Task: estimate the ML-r2SCAN+rVV10 result for NbMnSe3 [Ama2, orthorhombic].
Answer: absorptance averaged over the solar spectrum in the opaque limit 65.1 %

Q: What does ML-r2SCAN+U give for Mn3Se(PO4)4 [Pm, monoclinic]?
A: The splitting between the top valence band and the next same-spin band is 0.284 eV.